Surrogate-model predictions

When I41/amd WB(001) on P63/mmc CuS(0001) is calculated with ML-predicted r2SCAN+rVV10, the work of separation is 2.22 J/m².